Rough figures, taken from calculations and perturbed at random.

We consider S_P–V_P in zinc-blende InP (remark: the host may rearrange around S_P–v_P(0)), for which the approximate hybrid DFT (HSE06) association energy (n-type limit, E_F = E_c, energy released on pairing) is about 0.22 eV.
This section concerns P63mc ZnS(0001)A [4H polytype] on Pnma ThSe2(001), whose conduction band discontinuity ΔE_c (positive if higher in ZnS) in approximate r2SCAN+rVV10 with HSE06 band edges is 0.50 eV.
In this work, the vacancy formation energy (E_vf) for vacancy-assisted diffusion of substitutional silver on rhodium sites in Rh (Fm3̄m, cubic, fcc) at the approximate DFT (r2SCAN) level is about 1.79 eV.
The approximate DFT (r2SCAN) data give the E_seg (from bulk Ge) for substitutional Mg on Ge or Si sites at the Si₀.₅Ge₀.₅/Ge(001) interface (0.78×10¹⁴ per cm²) (remark: the alloy is an ordered stand-in) as 0.1 eV.
The approximate PBE0 data give the association energy (La_Hf⁻ + Si_Hf⁰ ⇌ (La_Hf–Si_Hf)⁻, energy released on pairing) for La_Hf–Si_Hf in HfO₂ (hafnium oxide) (Pca2₁, orthorhombic) as about 0.88 eV.
Our approximate hybrid DFT (HSE06) estimate of the metastable ε(+/0) − E_v for As_Si–As_Si in alpha-quartz SiO₂ (remark: the host may rearrange around As_Si–As_Si(0)) is 2.40 eV.
Within approximate hybrid DFT (HSE06), the energy barrier for migration within the (0 0 1) plane for vacancy-assisted diffusion of substitutional gallium on beryllium sites in BeO (beryllium oxide) (P6₃mc, hexagonal, wurtzite, 1- charge state) comes to about 1.76 eV.
In the case of vacancy-assisted diffusion of substitutional scandium on hafnium sites in HfO₂ (hafnium oxide) (Pca2₁, orthorhombic, polar orthorhombic, 5- charge state) (remark: The guest and the vacancy have formal charges of one sign, so they may repel, and be kept together only by the definition; The r2SCAN search in 96 sites also met a path whose top is at only about 2.2 eV), the highest transition-state energy among solute hops from approximate DFT (r2SCAN) is about 1.68 eV.
The approximate DFT (r2SCAN) functional places the association energy (Hᵢ⁺ + Hᵢ⁺ ⇌ (Hᵢ–Hᵢ)²⁺, energy released on pairing) for interstitial H next to interstitial H in rutile TiO2 (P42/mnm) (remark: sensitive to the host's soft mode) at about 0.12 eV.
Result for vacancy-assisted diffusion of substitutional cadmium on beryllium sites in BeO (beryllium oxide) (P6₃mc, hexagonal, wurtzite, 2- charge state), approximate hybrid DFT (HSE06) level, highest transition-state energy among solute hops: 0.60 eV.
For reference, the approximate DFT (r2SCAN) highest transition-state energy among solute hops for vacancy-assisted diffusion of substitutional selenium on silicon sites in Si (Fd3̄m, cubic, diamond-cubic, neutral charge state, unpaired electrons: 2) (remark: If the spin changes on the way, to 0 unpaired electrons, the barrier in r2SCAN could be as low as 2.00 eV; If the spin changes on the way, to 0 unpaired electrons, the barrier in HSE06 could be as low as 2.01 eV) is about 0.57 eV.
The entry for N on O's site next to Nb on Zr's site in monoclinic ZrO2 (P21/c) records the approximate DFT (r2SCAN) lowest calculated energy vs. the NN pair (charge 0, separation 4.05 Å) as 0.5 eV.
Q: What is the approximate r2SCAN (VASP, unrelaxed, k points: 2) electron Schottky barrier shift Δφ_Bn for B substituting for Ge in plane 4 (site 3, 3 Ge and 1 Si neighbors) at the a-Ti₀.₅₀(Si,Ge)0.50/Si₀.₅Ge₀.₅ interface, sample 3? A: 0.62 eV.
The approximate DFT (r2SCAN) value of the highest transition-state energy among solute hops for vacancy-assisted diffusion of substitutional molybdenum on tantalum sites in Ta (Im3̄m, cubic, bcc) is 1.5 eV.
